amorphous Ge60Te23Se10S7
functional: ML-DFT (r2SCAN)
remark: a learned potential made the glass
εs: 26